## LaMgGaTe4 in I-4
ML-r2SCAN + spin-orbit coupling results
r²SCAN bandgap including SOC: 0.99 eV

## Cs2N2Te in R-3m
ML-r2SCAN + spin-orbit coupling results
r²SCAN bandgap including SOC: 1.49 eV

## PdCO3 in P-3m1
ML-r2SCAN + spin-orbit coupling results
r²SCAN bandgap including SOC: 1.13 eV

## BiBSe3 in Pna21
ML-r2SCAN + spin-orbit coupling results
r²SCAN bandgap including SOC: 1.01 eV

## H11C2Se7N2O2 in P21
ML-r2SCAN + spin-orbit coupling results
r²SCAN bandgap including SOC: 1.85 eV

## Al16In9Ga8Fe3Sb36 in P1
ML-r2SCAN + spin-orbit coupling results
r²SCAN bandgap including SOC: 0.26 eV

## Er6HgTe3Se7 in Cc
ML-r2SCAN + spin-orbit coupling results
remark: 4f levels left out
r²SCAN bandgap including SOC: 1.05 eV

## Li2Ca2Y3VO8 in C2
ML-r2SCAN + spin-orbit coupling results
r²SCAN bandgap including SOC: 1.03 eV

## NaLaScTaO6 in C2/m
ML-r2SCAN + spin-orbit coupling results
r²SCAN bandgap including SOC: 3.99 eV

## BaCaSc2Ag2O6 in Pna21
ML-r2SCAN + spin-orbit coupling results
r²SCAN bandgap including SOC: 2.50 eV

## K3Ca2CdBr9 in P-3m1
ML-r2SCAN + spin-orbit coupling results
r²SCAN bandgap including SOC: 3.86 eV

## K3PdH5 in P4/mbm
ML-r2SCAN + spin-orbit coupling results
r²SCAN bandgap including SOC: 3.29 eV